Crystal  Space group  System  Functional  Remark  Result
P4/nmm SrTiN₂(001)/Ia-3 scandium oxide (100) heterojunction  -  -  ML-r²SCAN+rVV10 with HSE06 band edges  -  VBO (SrTiN₂ − Sc₂O₃) 2.74 eV
Li₂Er₂Al₂TeO₁₀  C2/c  (010) face  ML-r2SCAN  4f levels left out  ionization potential (IP) 6.22 eV
Hf₃Ga₃C₅  P6₃/mmc  -  ML-r2SCAN  -  modulus of elasticity in shear 155 GPa
Cu₅Au₆Ge  Cmmm  (021) face  ML-r2SCAN  -  E_vac − E_F 4.81 eV
amorphous As30Te70  -  -  ML-r²SCAN+rVV10  a learned potential made the glass  density 5.49 g/cc
Pm-3n niobium-germanium(100)/P-3m1 BaMg₂As₂(10-11)  -  -  ML-r²SCAN+rVV10  this method failed a lab check  work of separation per unit area 1.54 J/m²
Er2CuBi  Cmcm  -  ML-r2SCAN  -  modulus of elasticity in shear 33.8 GPa
β-Al₀.₅Ga₁.₅O₃/β-AlIn₀.₅Ga₀.₅O₃ heterojunction, strained to β-Ga₂O₃ (010)  -  -  an ML model of a dielectric-dependent hybrid with spin–orbit coupling  this method failed a lab check  VBO (β-Al₀.₅Ga₁.₅O₃ − β-AlIn₀.₅Ga₀.₅O₃) 0.12 eV
Ca₁₂Bi₄PN₃  Im-3m  -  ML-r²SCAN+rVV10  -  bulk modulus 55 GPa
ScRh₆Ti  P4/mmm  -  ML-r2SCAN  -  estimated energy band gap 0.00 eV
LuNb₃O₆  R-3  at 300 K  ML-r2SCAN  -  isotopically pure lattice thermal conductivity 12.6 W m-1 K-1
P31c germanium nitride (10-10)/P4mm lead titanate (100)  -  -  ML-r²SCAN+rVV10  this method failed a lab check  work of separation per unit area 1.87 J/m²
Rb₆CaF₈  Fm-3m  -  ML-HSE06  -  high-frequency dielectric constant ε_∞ 1.88
Y6SeO12  R-3  -  ML-r2SCAN  -  static dielectric constant κ 15.5
Tb₀.₅Dy₀.₅O₁.₂₉N₀.₁₄/gallium nitride interface  -  -  ML-r²SCAN with hybrid band edges  a learned potential made the glass; this method failed a lab check; 4f levels left out  conduction-edge offset (Tb₀.₅Dy₀.₅O₁.₂₉N₀.₁₄ relative to GaN) 1.24 eV
Ta₆Sn₁₀Ru₃O₃₇  C2/c  -  ML-r²SCAN+rVV10  -  m_e* 1.32 mₑ
YScAl₂Te₆  I4/mmm  -  ML-HSE06  -  estimated energy band gap 1.20 eV
YTa₄₄B₉₀  C2/m  -  ML-r2SCAN  -  estimated energy band gap 0.00 eV
β-Ga2O3/β-Al1.5In0.5O3 on β-Al1.5In0.25Ga0.25O3(001)  -  -  an ML model of a dielectric-dependent hybrid with spin–orbit coupling  this method failed a lab check  CBO (β-Al₁.₅In₀.₅O₃ − β-Ga₂O₃) 0.78 eV
ScCu2Ga on c-BN(110)  -  -  ML-r²SCAN with HSE06 band edges  this method failed a lab check  E_c − E_F at the interface 2.82 eV
amorphous silicon boron oxynitride (Si₀.₉₂B₀.₀₈O₁.₄₉₉N₀.₃₀₇)  -  -  ML-r²SCAN with HSE06's shift  a learned potential made the glass; this method failed a lab check  estimated Tauc optical gap 5.96 eV
ordered Mg₀.₇₅Cd₀.₂₅Sb₂  C222  at 300 K  ML-r²SCAN+rVV10  -  isotopically pure lattice thermal conductivity 2.11 W m-1 K-1
NaUSiO₅  C2/c  -  ML-r²SCAN+U  without LO-TO splitting  top zone-centre optical mode 1009 1/cm
Pm-3m YPt₃(100)/Ibam Ba₂ZnAs₂(010)  -  -  ML-r²SCAN+rVV10  this method failed a lab check  work of separation per unit area 1.88 J/m²
Ba2CrTiO6  I4/mmm  -  ML-r²SCAN+U  -  effective mass of holes 2.93 mₑ
YHf2NbSnC3  P63mc  (10-10) surface  ML-r2SCAN  -  surface energy γ 1.77 J/m²
amorphous As₀.₇Ge₀.₂₂Te₀.₀₈  -  -  ML-r²SCAN+D3  a learned potential made the glass  ΔE_form 0.05 eV per atom
SrAlTlGe₂O₈  P2₁/c  -  ML-r2SCAN  -  modulus of elasticity in shear 36.9 GPa
Pt₂Sn₃/germanium(111) Schottky junction  -  -  ML-r²SCAN with HSE06 band edges  this method failed a lab check  E_c − E_F at the interface 0.71 eV
amorphous Se₀.₃₇Hf₀.₂₂Te₀.₂₂Sb₀.₁₉  -  -  ML-r²SCAN+rVV10  a learned potential made the glass  per-atom formation energy -0.68 eV per atom
Ca6In2N3F5  P-4  -  ML-HSE06+D3  -  estimated energy band gap 0.90 eV
LaZr  P-6m2  -  ML-PBEsol  -  modulus of elasticity in shear 23.6 GPa